# ML estimates

monoclinic Yb2BaF8 [C2/m] by ML-r²SCAN0 → predicted minimum vertical gap between the valence and conduction bands 7.37 eV
tetragonal Mg2PbO4 [I-4] by ML-HSE06 → volume 14.5 Å^3/atom
hexagonal YBaSi4N7 [P63mc], at 300 K by ML-r²SCAN → lattice contribution to the thermal conductivity 10.6 W m-1 K-1
monoclinic ScLi2SbSe4 [P2/m] by ML-r²SCAN → DOS-weighted average phonon frequency ωav 143 cm^-1